Machine-learning estimates for real and hypothetical materials (not calculations):

Formula; Symmetry; Theory; CBM effective mass [m₀]
O7S2Zn; #2; ML-r2SCAN; 0.59